# Estimates from a network trained on simulations for materials that may not exist (not simulated directly)

Task: estimate the ML-r²SCAN+rVV10 with HSE06 band edges result for monolayer antimonene on Ag(111) (remark: this method failed a lab check).
Answer: electron Schottky barrier 0.59 eV